ML estimates (not first-principles results):

With ML-r²SCAN+rVV10, we obtain for tetragonal Pd4Se(100) grown on pyrochlore lanthanum stannate (100) (remark: this method failed a lab check) a W_sep of 1.6 J m-2. With ML-r²SCAN+rVV10, we obtain for hexagonal molybdenum phosphide (10-10) grown on tetragonal titanium trialuminide (001) (remark: this method failed a lab check) a W_sep of 3.8 J m-2. With ML-r²SCAN+rVV10, we obtain for P-43m Cu3NbS4(100) on Pm-3n Nb3Ge(100) (remark: this method failed a lab check) a W_sep of 2.4 J m-2. With ML-r²SCAN+rVV10, we obtain for cubic zinc telluride (110) grown on tetragonal iron trigallide (101) (remark: this method failed a lab check) a W_sep of 1.2 J m-2.